Output of a DFT surrogate for known or invented materials.

Within ML-r2SCAN+rVV10, Sc2Mn3O10F5 (space group C2221) (at 300 K) is found to have an isotopically pure lattice thermal conductivity of 2.51 W/m·K.